Surrogate-model predictions

Within ML-predicted r²SCAN+rVV10, a film of ScPt(111) on hexagonal BN(0001) (remark: this method failed a lab check: work of separation) is found to have a work of separation of 0.5 J/m².

Within ML-predicted r²SCAN+rVV10, I4/mcm Fe2B(101) on I-42d CuGaSe2(101) (remark: this method failed a lab check: work of separation) is found to have a work of separation of 1.5 J/m².